| compound | symmetry | functional | result |
|---|---|---|---|
| LaEuBr4 | C2/c | ML-r²SCAN+rVV10 | d ln μ/d ln V of the magnetic moment μ 0.05 |
| orthorhombic Al5Cr6Ga5O24 | Pmn2_1, orthorhombic | ML-r²SCAN+U shifted to the HSE06 gap | predicted absorption onset energy minus bandgap 0.181 eV |